ML estimates

Task: estimate the ML-DFT (r2SCAN) result for Al3 Ga11 Ni3 Pt2 Sc10 (space group P4/nmm).
Answer: bulk resistivity at room temperature 59 uOhm cm

Task: estimate the ML-r2SCAN with HSE06 band edges result for Ga2AsP(110) contacted by MgIr2 (remark: this method failed a lab check).
Answer: Schottky barrier to the conduction band 1.0 eV

Q: What does ML-r2SCAN with HSE06's shift give for amorphous Hf39Ag12Te36Se13 (remark: a learned potential made the glass; this method failed a lab check)?
A: The estimated optical band gap (Tauc) is 1.8 eV.

Q: What does ML-DFT (r2SCAN) give for the (10-10) surface of HfMgCu (space group P-62m)?
A: The γ_surf is 1.6 J/m2.

Q: What does ML-r2SCAN+rVV10 give for a CuAu(101)/TiSi-terminated Mn5Si3-type Ti5Si3(0001) stack (remark: this method failed a lab check)?
A: The work of separation W_sep is 2.9 J/m2.

Q: What does ML-r2SCAN+rVV10 give for the francium cesium bromide FrCs2Br3 (space group P-3m1)?
A: The CBM effective mass is 0.4 m₀.

Q: What does ML-r2SCAN with HSE06's shift give for non-crystalline Te83Mg10Sb7 (remark: a learned potential made the glass; this method failed a lab check)?
A: The estimated optical band gap (Tauc) is 0.6 eV.

Q: What does ML-DFT (r2SCAN) give for Ba dissolved in Pt at 650 K?
A: The free energy of solute segregation to grain boundaries is -2.0 eV.

Q: What does ML-hybrid DFT (HSE06) give for the (01-11) surface plane of strontium zinc nitride SrZn2N2 (space group P-3m1) (from the bulk band edges)?
A: The IP is 3.3 eV.

Task: estimate the ML-DFT (r2SCAN) result for Mg8 Rh4 Sb3 Te1 (space group Cmmm).
Answer: estimated energy band gap 0.0 eV

Task: estimate the ML-r2SCAN+rVV10 with HSE06 band edges result for an Al(111)/ilmenite-type MgTiO3(10−14) stack.
Answer: Schottky barrier to the conduction band 0.7 eV

Q: What does ML-DFT (r2SCAN) give for the titanium gallium carbide Ti6GaC4 (space group Cmcm)?
A: The estimated energy band gap is 0.0 eV.